Estimates for ideal, clean interfaces

orthorhombic barium zinc oxysulfide (001) deposited on orthorhombic indium monosulfide (010)
functional: ML-predicted r²SCAN+rVV10
work of separation: 0.82 J/m²